ML-r2SCAN+D3 gives amorphous Sb18Ge6Si76 (remark: a learned potential made the glass) a predicted gap without tail states of 1.52 eV.
ML-HSE06 predicts that amorphous Al0.64Mg0.32La0.04O0.67N0.447 (remark: a learned potential made the glass) has a predicted gap with tail states of 3.49 eV.
ML-HSE06 gives amorphous Ge28Si10Sb10Te30S22 (remark: a learned potential made the glass) a predicted gap without tail states of 1.64 eV.
ML-HSE06 predicts that amorphous Si11As8Sb22Te59 (remark: a learned potential made the glass) has a predicted gap without tail states of 1.42 eV.
ML-r²SCAN gives amorphous Sr63Si30Ta7 oxynitride with 18% N (remark: a learned potential made the glass) a predicted gap with tail states of 2.90 eV.
ML-r²SCAN predicts that amorphous Al0.69Si0.31O1.534N0.081 (remark: a learned potential made the glass) has a predicted gap with tail states of 3.88 eV.
ML-r²SCAN predicts that amorphous Sb65Mg35 oxide (remark: a learned potential made the glass) has a predicted gap with tail states of 2.70 eV.
ML-HSE06 predicts that amorphous Al0.72Mg0.28O1.203N0.105 (remark: a learned potential made the glass) has a predicted gap with tail states of 4.22 eV.